None of the values below was calculated or measured; each is a machine-learned estimate of what the named method would yield. Some random noise has been added.

With estimated r2SCAN meta-GGA, the impurity-modified work of separation for nickel(111) on zirconia(101) (tetragonal zirconia structure) with P at a coverage of 0.56 ML trapped beneath the film (remark: not checked against measurements) is 0.5 J m⁻².
Our estimated r2SCAN meta-GGA estimate of the segregation energy (negative when the best interface site is more stable than a site inside the semiconductor) for the Co_i defect located at the germanium(111)/chromium (bcc) boundary (remark: an idealized interface) is -2.0 eV.
At the estimated r2SCAN+rVV10 level, the work of separation after relaxation for a film of calcium(111) on Al-terminated Ti2AlC(0001) (211 MAX type) with 10.3 atoms/nm² of B at the interface (remark: this method has passed no lab check, and failed one on pairs that react) is about 1.33 J m⁻².
Within estimated r2SCAN meta-GGA, the segregation energy (best interface site versus semiconductor bulk, negative values favour pile-up) for Cu at an interstitial site at the interface that silicon(110) forms with TaRh3 (remark: an idealized interface) comes to about -1.4 eV.
Note on the 1NN complex of the Sn-on-W substitution with Ba occupying one W site in monolayer tungsten disulfide: pair binding energy (energy of the isolated neutral defects minus that of the neutral pair) with estimated HSE06 hybrid DFT is about 1.5 eV.
System: substitutional silver adjacent to interstitial chlorine in diamond cubic Si (No. 227); functional: estimated HSE06 hybrid DFT; binding energy of the complex for neutral defects (positive = bound): 1.3 eV.
The estimated HSE06 hybrid DFT result for the pair binding energy (isolated defects minus complex) for neutral defects of La on In's site next to interstitial vanadium in InGaZnO4 (P2/m, an ordered alloy) is 0.9 eV.
The estimated HSE06 hybrid DFT value of the interstitial binding energy (relative to the existing neutral cluster and a distant neutral interstitial, positive if bound) for a monovacancy with three Mg substituted in its first shell in diamond cubic elemental silicon after capturing the F_i defect is 3.5 eV.
Checked the estimated r2SCAN meta-GGA interface segregation energy (referenced to the dopant inside the semiconductor, negative if the best interface site attracts it) for the Zn_i defect at the silicon(100) face beneath a layer of Sn0.6Zn0.4O1.6 (remark: an idealized interface; a learned potential made the glass) and got -2.3 eV.
If you need the association energy (neutral defects, positive = bound) for the copper–oxygen complex (Cuᵢ–Oᵢ) in tetragonal GeO₂, estimated HSE06 hybrid DFT gives 1.90 eV.
With the estimated HSE06 hybrid DFT functional, the pairing energy (energy released on pairing) for neutral pair from neutral constituents for a N–vacancy defect pair (N(i)–Va(Ga)) in gallium antimonide (GaSb) works out to 1.52 eV.
